Values estimated by a neural network for known or invented materials:

We ran ML-DFT-r2SCAN on Rb2Na14Sn3O14 in Immm, #71 and found that its energy offset of the second conduction band from the first is 1.85 eV.